Machine-learning estimates, not calculations

{"formula": "magnesium germanium nitride (100)/strontium orthotitanate (001) interface", "xc": "ML-r2SCAN+rVV10", "work of separation W_sep [J m⁻²]": 1.32}
{"formula": "cubic tantalum nitride (100)/barium hexafluorosilicate (10-10) interface", "xc": "ML-r2SCAN+rVV10", "remark": "this method failed a lab check: work of separation", "work of separation W_sep [J m⁻²]": 0.67}
{"formula": "HfIr3 (111)/yttrium scandate (110) interface", "xc": "ML-r2SCAN+rVV10", "remark": "this method failed a lab check: work of separation", "work of separation W_sep [J m⁻²]": 2.11}
{"formula": "potassium fluoride (100)/indium phosphate (011) interface", "xc": "ML-r2SCAN+rVV10", "work of separation W_sep [J m⁻²]": 0.55}
{"formula": "P63/mmc Ti2AlC(0001) on P2/c ScNbO4(110)", "xc": "ML-r2SCAN+rVV10", "remark": "this method failed a lab check: work of separation", "work of separation W_sep [J m⁻²]": 2.71}
{"formula": "ruthenium (10-10)/strontium selenide (100) interface", "xc": "ML-r2SCAN+rVV10", "remark": "this method failed a lab check: work of separation", "work of separation W_sep [J m⁻²]": 1.88}
{"formula": "CuZn (110) on top of niobium disilicide (0001)", "xc": "ML-r2SCAN+rVV10", "remark": "this method has passed no lab check, and failed one on pairs that react", "work of separation W_sep [J m⁻²]": 3.15}
{"formula": "rhenium (0001) on top of strontium oxide (110)", "xc": "ML-r2SCAN+rVV10", "remark": "this method failed a lab check: a work of adhesion's change between two substrates", "work of separation W_sep [J m⁻²]": 1.42}
{"formula": "Nb(110) on W5Si3(101) (W5Si3 structure)", "xc": "ML-r2SCAN+rVV10", "remark": "this method has passed no lab check, and failed one on pairs that react", "work of separation W_sep [J m⁻²]": 4.44}
{"formula": "LaRu2 (111)/Pt2Ge3 (100) interface", "xc": "ML-r2SCAN+rVV10", "work of separation W_sep [J m⁻²]": 2.98}
{"formula": "Ni2In3 (0001)/xenon (100) interface", "xc": "ML-r2SCAN+rVV10", "remark": "this method failed a lab check: work of separation", "work of separation W_sep [J m⁻²]": 0.18}
{"formula": "niobium-tin (100)/zinc oxide (10-10) interface", "xc": "ML-r2SCAN+rVV10", "remark": "this method failed a lab check: work of separation", "work of separation W_sep [J m⁻²]": 2.44}
{"formula": "hafnium (10-11)/titanium carbide (100) interface", "xc": "ML-r2SCAN+rVV10", "work of separation W_sep [J m⁻²]": 3.86}
{"formula": "SrPd5 (10-10)/PdCu3 (111) interface", "xc": "ML-r2SCAN+rVV10", "work of separation W_sep [J m⁻²]": 3.33}
{"formula": "P4/mmm MnIr(110) on Fm-3m Tl2PtCl6(111)", "xc": "ML-r2SCAN+rVV10", "remark": "this method failed a lab check: work of separation", "work of separation W_sep [J m⁻²]": 1.41}
{"formula": "pentaniobium trisilicide (100)/Mo3Al2C (100) interface", "xc": "ML-r2SCAN+rVV10", "work of separation W_sep [J m⁻²]": 4.29}
{"formula": "iron platinum (001)/hafnium triselenide (001) interface", "xc": "ML-r2SCAN+rVV10", "remark": "this method failed a lab check: work of separation", "work of separation W_sep [J m⁻²]": 2.28}
{"formula": "iridium trifluoride (10-14)/copper indium diselenide (110) interface", "xc": "ML-r2SCAN+rVV10", "work of separation W_sep [J m⁻²]": 1.88}
{"formula": "CuAl (10-1)/zirconium monotelluride (11-20) interface", "xc": "ML-r2SCAN+rVV10", "work of separation W_sep [J m⁻²]": 1.94}
{"formula": "Ti2AlN (0001)/cesium hexachloroplumbate(IV) (110) interface", "xc": "ML-r2SCAN+rVV10", "remark": "this method failed a lab check: work of separation", "work of separation W_sep [J m⁻²]": 2.74}
{"formula": "Fd-3m Si(110) on C2/m MgV2O6(10-1)", "xc": "ML-r2SCAN+rVV10", "work of separation W_sep [J m⁻²]": 1.57}
{"formula": "silicon ditelluride (0001)/palladium silicide (0001) interface", "xc": "ML-r2SCAN+rVV10", "work of separation W_sep [J m⁻²]": 1.36}
{"formula": "neodymium monotelluride (100)/gold (111) interface", "xc": "ML-r2SCAN+rVV10", "work of separation W_sep [J m⁻²]": 1.63}
{"formula": "PtSn (10-11)/tetragonal barium titanate (100) interface", "xc": "ML-r2SCAN+rVV10", "remark": "this method failed a lab check: work of separation", "work of separation W_sep [J m⁻²]": 1.19}
{"formula": "Fm-3m Cu(110) on Pmc21 ScAlN2(110) [wurtzite (10-10)]", "xc": "ML-r2SCAN+rVV10", "remark": "this method failed a lab check: work of separation", "work of separation W_sep [J m⁻²]": 1.94}
{"formula": "Hf3Te2 (001)/zinc-blende boron nitride (100) interface", "xc": "ML-r2SCAN+rVV10", "remark": "this method failed a lab check: work of separation", "work of separation W_sep [J m⁻²]": 0.8}
{"formula": "Fdd2 Ba3P4(110) on Pm-3m CsCl(110)", "xc": "ML-r2SCAN+rVV10", "work of separation W_sep [J m⁻²]": 0.52}
{"formula": "YbIn (111)/KPrTe2 (0001) interface", "xc": "ML-r2SCAN+rVV10", "remark": "this method failed a lab check: work of separation", "work of separation W_sep [J m⁻²]": 0.68}
{"formula": "Zr5Al3C (10-10)/RbNdSe2 (10-11) interface", "xc": "ML-r2SCAN+rVV10", "remark": "this method failed a lab check: work of separation", "work of separation W_sep [J m⁻²]": 1.1}
{"formula": "Pm-3m HoMg(100) on Fm-3m Ir(111)", "xc": "ML-r2SCAN+rVV10", "work of separation W_sep [J m⁻²]": 4.36}
{"formula": "R-3m KHoS2(10-14) on I4/mmm Ba2PbO4(112)", "xc": "ML-r2SCAN+rVV10", "work of separation W_sep [J m⁻²]": 0.75}
{"formula": "magnesium (0001) on top of cadmium fluoride (111)", "xc": "ML-r2SCAN+rVV10", "remark": "this method failed a lab check: a work of adhesion's change between two substrates", "work of separation W_sep [J m⁻²]": 1.69}